Calculated results with some random noise added

We ran approximate HSE06 hybrid DFT on the nitrogen–vacancy complex (N_{O}–V_{O}) in baddeleyite (zirconium oxide) and found that its transition level below conduction band (0/-1) is 0.87 eV.